{"compound": "film of ZrCr2 on AlN(000-1)", "method": "ML-r2SCAN meta-GGA", "γ_int [J m⁻²]": 1.74}
{"compound": "non-crystalline (MgO)0.54(Al2O3)0.255(B2O3)0.204", "method": "ML-r2SCAN+rVV10", "remark": "a learned potential made the glass", "formation energy E_f [eV atom⁻¹]": -2.95}
{"compound": "AgPbAsS3", "space_group": "P21/c", "system": "(110) surface, from the bulk band edges", "method": "ML-r2SCAN meta-GGA", "ionization energy [eV]": 5.51}
{"compound": "MnZr2Si4N9", "space_group": "P3m1", "method": "ML-r2SCAN meta-GGA", "formation energy per atom [eV atom⁻¹]": -1.28}
{"compound": "NaCuSe2", "space_group": "C2/m", "system": "(31-3) surface", "method": "ML-r2SCAN+rVV10", "vacuum work function [eV]": 5.04}
{"compound": "GaSb0.5As0.5/GaSb0.5625As0.4375 heterojunction on a (001) InP substrate", "method": "ML-HSE06 with spin–orbit coupling", "remark": "this method failed a lab check", "Ev(GaAs0.5Sb0.5) - Ev(GaAs0.4375Sb0.5625) [eV]": -0.06}
{"compound": "CaScBO4", "space_group": "Pnma", "system": "(001) surface", "method": "ML-r2SCAN meta-GGA", "ionization energy [eV]": 5.98}
{"compound": "Pt(001)/YAlO3(001)", "method": "ML-r2SCAN+rVV10 with HSE06 band edges", "electron barrier height [eV]": 4.24}